Estimates for ideal, clean interfaces

## cubic V3Ge(110)/orthorhombic CaSnO3(001) stack
ML-r²SCAN+rVV10 results
remark: this method failed a lab check: work of separation
work of separation: 3.97 J/m²

## orthorhombic Co2Si(101)/tetragonal MoO2(100) stack
ML-r²SCAN+rVV10 results
work of separation: 1.94 J/m²

## MoO2(100) with a CuZn(110) overlayer
ML-r²SCAN+rVV10 results
remark: this method has passed no lab check, and failed one on pairs that react
work of separation: 1.39 J/m²

## hexagonal CrSi2(10-10)/tetragonal BaTiO3(210) stack
ML-r²SCAN+rVV10 results
work of separation: 1.98 J/m²

## orthorhombic ScSi(010)/monoclinic Zn3Mo2O9(001) stack
ML-r²SCAN+rVV10 results
remark: this method failed a lab check: work of separation
work of separation: 2.05 J/m²

## tetragonal MgSiAs2(101)/trigonal BaZnO2(01-12) stack
ML-r²SCAN+rVV10 results
work of separation: 1.68 J/m²

## hexagonal YSi2(11-20)/tetragonal Mn2Au(110) stack
ML-r²SCAN+rVV10 results
work of separation: 2.2 J/m²

## rhombohedral LaCuO3(11-20)/rhombohedral LiTaO3(11-20) stack
ML-r²SCAN+rVV10 results
remark: this method failed a lab check: work of separation
work of separation: 2.35 J/m²